Predictions of a model fitted to DFT for known or invented materials (not calculations).

We ran ML-r²SCAN on Tm$_{3}$Cu$_{2}$Ge$_{3}$ in Cmcm and found that its shear modulus is 65 GPa.
When LiRhGeO$_{4}$ in Pmmn is calculated with ML-r²SCAN, the lattice contribution to the thermal conductivity at room temperature (directional average, single isotope per element, r2SCAN + BTE) is 17.6 W/m·K.